These calculated values have been blurred a little, so none is exact

Formula  Space group  Case  Functional  Remark  Result
CuAu-I ordered InGaAs2  P-4m2  Si on Ga's site next to a vacancy of As, an ordered alloy  approximate HSE06  -  Eb (positive if bound) for EF = Ev + Eg/2 -0.26 eV
wurtzite gallium nitride  P63mc, hexagonal  complex formed by Be incorporated on the Ga sublattice and O incorporated on the N sublattice  approximate HSE06  -  Eb (positive if bound) for neutral pair from neutral constituents 4.11 eV
MgO  Fm-3m  Li on Mg's site next to a vacancy of Mg  approximate HSE06  -  Eb (positive if bound) for (Li_Mg-V_Mg)× formed from Li_Mg× + V_Mg× 1.17 eV
germanium-I  -  complex formed by a substitutional In dopant and a H interstitial defect  approximate HSE06  -  Eb (positive if bound) for neutral pair from neutral constituents 1.36 eV
sapphire (alumina)  -  complex formed by C incorporated on the O sublattice and Ca incorporated on the Al sublattice  approximate HSE06  C_O–Ca_Al(-3) has rearranged away from the named sites  E(2−/3−) - E_VBM 4.82 eV
α-quartz silica  -  complex formed by P incorporated on the Si sublattice and a F interstitial defect  approximate HSE06  P_Si–F_i(0) is lower with its parts further apart; F_i can rearrange into a lower defect  Eb (positive if bound) for neutral pair from neutral constituents 5.53 eV
o-hafnium oxide  Pca21, orthorhombic  complex formed by Si incorporated on the Hf sublattice and Ti incorporated on the Hf sublattice  approximate HSE06  -  Eb (positive if bound) for (Si_Hf-Ti_Hf)• formed from Si_Hf• + Ti_Hf× 0.27 eV
SnO2  P42/mnm  Al migration by the interstitial mechanism, rutile, charge +3  approximate HSE06  -  migration barrier along [0 0 1] 0.29 eV
zircon-type hafnium silicate  -  complex formed by Al incorporated on the Si sublattice and La incorporated on the Hf sublattice  approximate HSE06  Al_Si–La_Hf can rearrange into a lower defect  Eb (positive if bound) for (Al_Si-La_Hf)• formed from Al_Si× + La_Hf• -0.39 eV
IGZO  P2/m, monoclinic  complex formed by Al incorporated on the Ga sublattice and N incorporated on the O sublattice, ordered arrangement of the alloy atoms  approximate HSE06  Al_Ga–N_O(+4) has rearranged away from the named sites; Al_Ga–N_O(+4) may not be converged  E(4+/2+) - E_VBM 0.78 eV
rutile germanium dioxide  P42/mnm, tetragonal  complex formed by N incorporated on the O sublattice and N incorporated on the O sublattice  approximate HSE06  -  Eb (positive if bound) for (N_O-N_O)••• formed from N_O× + N_O••• 2.48 eV
zinc-blende GaAs  F-43m  Be on Ga's site next to interstitial H  approximate HSE06  -  Eb (positive if bound) for neutral pair from neutral constituents 1.53 eV